Learned estimates of DFT results for real and hypothetical materials.

## Zn2SbN3 (Cmc21), calculated at 300 K
ML-r²SCAN results
lattice thermal conductivity κ_l in the absence of isotopic disorder: 39 W/m-K

## SrF2 (Pnma), at 300 K
ML-r²SCAN results
lattice thermal conductivity κ_l in the absence of isotopic disorder: 2.60 W/m-K

## Lu3Hf3VAs2O18 (P42nm), at 300 K
ML-r2SCAN+U results
lattice thermal conductivity κ_l in the absence of isotopic disorder: 4.9 W/m-K

## Mg3SnSe4 (I-42m)
ML-r²SCAN results
r2SCAN-BTE orientationally averaged lattice thermal conductivity at room temperature in the isotopically pure limit: 3.15 W/m-K

## C12H12ClNO2S3 (P-1), at 300 K
ML-r²SCAN results
lattice thermal conductivity κ_l in the absence of isotopic disorder: 1.33 W/m-K

## CaHf5Ga2Ag2P4O25 (C2/c)
ML-r²SCAN results
r2SCAN-BTE orientationally averaged lattice thermal conductivity at room temperature in the isotopically pure limit: 1.25 W/m-K

## Mg3TeO6 (R-3), calculated at 300 K
ML-r²SCAN results
lattice thermal conductivity κ_l in the absence of isotopic disorder: 8.2 W/m-K

## Pb2Ge7O16 (P-4b2), calculated at 300 K
ML-r²SCAN results
lattice thermal conductivity κ_l in the absence of isotopic disorder: 1.26 W/m-K

## Pr7CrNb8O32 (C2), calculated at 300 K
ML-r2SCAN+U results
lattice thermal conductivity κ_l in the absence of isotopic disorder: 2.78 W/m-K

## Si(CrO4)2 (C2/c)
ML-r2SCAN+rVV10 results
r2SCAN-BTE orientationally averaged lattice thermal conductivity at room temperature in the isotopically pure limit: 2.88 W/m-K

## Ba3CeTe7 (Imm2)
ML-r2SCAN+rVV10 results
r2SCAN-BTE orientationally averaged lattice thermal conductivity at room temperature in the isotopically pure limit: 0.82 W/m-K

## Y2Te5S4 (C2/m), calculated at 300 K
ML-r²SCAN results
lattice thermal conductivity κ_l in the absence of isotopic disorder: 1.46 W/m-K

## CaMnSn (P4/nmm), calculated at 300 K
ML-r²SCAN results
lattice thermal conductivity κ_l in the absence of isotopic disorder: 4.9 W/m-K

## C13H20O3 (P-1)
ML-r²SCAN results
r2SCAN-BTE orientationally averaged lattice thermal conductivity at room temperature in the isotopically pure limit: 1.49 W/m-K

## Ba2SnGeO5 (Pmm2), temperature: 300
ML-r²SCAN results
r2SCAN-BTE orientationally averaged lattice thermal conductivity at room temperature in the isotopically pure limit: 1.66 W/m-K

## AgInTeSe (I212121), at 300 K
ML-r2SCAN+rVV10 results
lattice thermal conductivity κ_l in the absence of isotopic disorder: 0.67 W/m-K